Estimated by a model fitted to DFT

CuPd(110) in contact with BaWO₄(101); ML-predicted r2SCAN+rVV10 (remark: this method failed a lab check: a work of adhesion's change between two substrates); work of separation: 0.64 J m⁻²